Surrogate-model predictions

With ML-predicted r²SCAN+rVV10, we obtain for MgCu$_2$(100)/V$_3$Sb(111) an interfacial work of separation of 3.08 J m⁻².
With ML-predicted r²SCAN+rVV10, we obtain for Ru$_2$Si(001)/SrZn$_2$P$_2$(10$\bar{1}$1) (remark: this method failed a lab check: work of separation) an interfacial work of separation of 1.61 J m⁻².
Calculations on Ni$_3$Sn$_4$(001)/HoS(100) with ML-predicted r²SCAN+rVV10 yield an interfacial work of separation of 1.5 J m⁻².
Calculations on Pt(100)/NaYS$_2$(0001) with ML-predicted r²SCAN+rVV10 (remark: this method failed a lab check: work of separation) yield an interfacial work of separation of 0.62 J m⁻².
With ML-predicted r²SCAN+rVV10, we obtain for HfB$_{12}$(100)/YAg(100) an interfacial work of separation of 4.17 J m⁻².
With ML-predicted r²SCAN+rVV10, we obtain for Y$_5$Ge$_3$(10$\bar{1}$0)/Cu(110) an interfacial work of separation of 3.02 J m⁻².
Calculations on Fe(110)/ZrSi$_2$(010) with ML-predicted r²SCAN+rVV10 yield an interfacial work of separation of 4.68 J m⁻².
With ML-predicted r²SCAN+rVV10, we obtain for Ti$_3$AlC$_2$(0001)/HoHg(110) an interfacial work of separation of 3.03 J m⁻².
Calculations on HfTe$_2$(0001)/tetragonal BaTiO$_3$(100) with ML-predicted r²SCAN+rVV10 (remark: this method failed a lab check: work of separation) yield an interfacial work of separation of 0.43 J m⁻².
Calculations on ThNi$_2$(0001)/InP(110) with ML-predicted r²SCAN+rVV10 (remark: this method failed a lab check: work of separation) yield an interfacial work of separation of 3.1 J m⁻².
Calculations on I4/mcm TiSb2(112) on Fm-3m K2SiF6(111) with ML-predicted r²SCAN+rVV10 (remark: this method failed a lab check: work of separation) yield an interfacial work of separation of 0.37 J m⁻².
Calculations on Pm-3m LaPd3(110) on P42/nmc HfO2(100) with ML-predicted r²SCAN+rVV10 (remark: this method failed a lab check: work of separation) yield an interfacial work of separation of 1.46 J m⁻².
With ML-predicted r²SCAN+rVV10, we obtain for Cu(100)/MgSiN$_2$(100) (remark: this method failed a lab check: work of separation) an interfacial work of separation of 1.87 J m⁻².
Calculations on SnF$_3$(110)/cubic CdS(110) with ML-predicted r²SCAN+rVV10 yield an interfacial work of separation of 0.34 J m⁻².
With ML-predicted r²SCAN+rVV10, we obtain for ScSi(010)/Y$_6$WO$_{12}$(11$\bar{2}$0) (remark: this method failed a lab check: work of separation) an interfacial work of separation of 1.15 J m⁻².
Calculations on TiSi(001)/hexagonal ZnS(10$\bar{1}$0) [4H polytype] with ML-predicted r²SCAN+rVV10 (remark: this method failed a lab check: work of separation) yield an interfacial work of separation of 1.31 J m⁻².
Calculations on CuScO$_2$(10$\bar{1}$0)/MoSe$_2$(0001) with ML-predicted r²SCAN+rVV10 yield an interfacial work of separation of 0.4 J m⁻².
Calculations on ScB$_2$(0001)/TaO$_2$(101) with ML-predicted r²SCAN+rVV10 yield an interfacial work of separation of 3.07 J m⁻².
Calculations on Fd-3m LaRu2(111) on Fm-3m HfO2(111) with ML-predicted r²SCAN+rVV10 (remark: this method failed a lab check: work of separation) yield an interfacial work of separation of 1.38 J m⁻².
Calculations on Ni$_3$Si(100)/cubic TaN(100) with ML-predicted r²SCAN+rVV10 yield an interfacial work of separation of 3.62 J m⁻².
Calculations on V$_3$Ge(110)/HfIr$_3$(100) with ML-predicted r²SCAN+rVV10 yield an interfacial work of separation of 6.48 J m⁻².
With ML-predicted r²SCAN+rVV10, we obtain for HoHg(111)/Tm$_2$O$_2$S(0001) (remark: this method failed a lab check: work of separation) an interfacial work of separation of 1.97 J m⁻².
With ML-predicted r²SCAN+rVV10, we obtain for P-3m1 Ti2O(01-11) on F-43m AlP(110) (remark: this method failed a lab check: work of separation) an interfacial work of separation of 1.93 J m⁻².
Calculations on Pt$_2$Ge(11$\bar{2}$1)/PtCoO$_2$(0001) with ML-predicted r²SCAN+rVV10 yield an interfacial work of separation of 4.42 J m⁻².
Calculations on Rb$_2$Se(110)/InSb(110) with ML-predicted r²SCAN+rVV10 yield an interfacial work of separation of 0.46 J m⁻².
With ML-predicted r²SCAN+rVV10, we obtain for Fm-3m Co(100) on C2/c Al2Ge2O7(110) (remark: this method failed a lab check: work of separation) an interfacial work of separation of 1.2 J m⁻².
Calculations on MgSiAs$_2$(101)/AgInS$_2$(101) with ML-predicted r²SCAN+rVV10 yield an interfacial work of separation of 1.08 J m⁻².
Calculations on NiSi$_2$(110)/Rh$_2$P(100) with ML-predicted r²SCAN+rVV10 yield an interfacial work of separation of 4.45 J m⁻².
Calculations on tetragonal BaTiO$_3$(210)/CaCl$_2$(110) with ML-predicted r²SCAN+rVV10 yield an interfacial work of separation of 0.96 J m⁻².
With ML-predicted r²SCAN+rVV10, we obtain for CoAl(110)/TaSb$_2$(10$\bar{1}$) an interfacial work of separation of 1.78 J m⁻².
Calculations on Ni(100)/Hf$_2$Si(001) with ML-predicted r²SCAN+rVV10 yield an interfacial work of separation of 4.66 J m⁻².
With ML-predicted r²SCAN+rVV10, we obtain for Sb$_2$Te(0001)/Ti(0001) an interfacial work of separation of 1.97 J m⁻².